Estimates for ideal, clean interfaces

Calculations on P3221 CaIr2P2(10-10) on I-42m Ag2BaGeS4(001) with ML-r²SCAN+rVV10 yield a work per unit area to separate the interface into two free surfaces of 1.1 J/m².
With ML-r²SCAN+rVV10, we obtain for Pd(111) (Fm-3m)/BaTiF₆(01-12) (R-3m) (remark: this method failed a lab check: work of separation) a work per unit area to separate the interface into two free surfaces of 0.48 J/m².
With ML-r²SCAN+rVV10, we obtain for P42/mnm Ti2N(110) on P4/mmm TiAlN2(001) [rock salt (100)] a work per unit area to separate the interface into two free surfaces of 3.61 J/m².
Calculations on Cu(110) (Fm-3m)/BaTe(100) (Fm-3m) with ML-r²SCAN+rVV10 (remark: this method failed a lab check: work of separation) yield a work per unit area to separate the interface into two free surfaces of 1.04 J/m².
With ML-r²SCAN+rVV10, we obtain for LiCl(001) with a Bi(0001) overlayer (remark: this method failed a lab check: a work of adhesion's change between two substrates) a reversible work per unit area to separate the interface into two free surfaces of 0.22 J/m².
With ML-r²SCAN+rVV10, we obtain for C(100) (Fd-3m)/PdS(001) (P4₂/m) a work per unit area to separate the interface into two free surfaces of 2.09 J/m².
Calculations on ZrSi(010) (Cmcm)/LaGa₂(0001) (P6/mmm) with ML-r²SCAN+rVV10 yield a work per unit area to separate the interface into two free surfaces of 2.31 J/m².
With ML-r²SCAN+rVV10, we obtain for YGe(010) (Cmcm)/PtTe₂(0001) (P-3m1) a work per unit area to separate the interface into two free surfaces of 1.28 J/m².
Calculations on C(111) (Fd-3m)/Ca₃V₂O₈(100) (C2/m) with ML-r²SCAN+rVV10 yield a work per unit area to separate the interface into two free surfaces of 1.12 J/m².
With ML-r²SCAN+rVV10, we obtain for TiSi(001) with a CuPd(110) overlayer (remark: this method has passed no lab check, and failed one on pairs that react) a reversible work per unit area to separate the interface into two free surfaces of 3.66 J/m².
With ML-r²SCAN+rVV10, we obtain for NiAs(10-10) (P6₃/mmc)/LaGa₂(10-11) (P6/mmm) a work per unit area to separate the interface into two free surfaces of 1.91 J/m².
With ML-r²SCAN+rVV10, we obtain for LiPb(11-20) (R-3m)/HfB₁₂(100) (Fm-3m) a work per unit area to separate the interface into two free surfaces of 1.79 J/m².
With ML-r²SCAN+rVV10, we obtain for Fm-3m InTe(100) on Fm-3m DyH2(110) a work per unit area to separate the interface into two free surfaces of 1.18 J/m².
Calculations on P63/mmc Ti2GaC(0001) on Pm-3m TbZn(111) with ML-r²SCAN+rVV10 yield a work per unit area to separate the interface into two free surfaces of 3.24 J/m².
With ML-r²SCAN+rVV10, we obtain for MgSiN₂(100) with a Ni(001) overlayer (remark: this method failed its lab check) a reversible work per unit area to separate the interface into two free surfaces of 2.62 J/m².
With ML-r²SCAN+rVV10, we obtain for PrHg(100) (Pm-3m)/GeTe(100) (Fm-3m) (remark: this method failed a lab check: work of separation) a work per unit area to separate the interface into two free surfaces of 2.27 J/m².